ML estimates (not first-principles results)

At the ML-r2SCAN level, Mg4ZnCdHg2Te8 in I-4 shows a ΔH_f of -0.71 eV atom⁻¹.

According to ML-r2SCAN, Ca7Sr5W4N16 in P21, No. 4 has a ΔH_f of -1.23 eV atom⁻¹.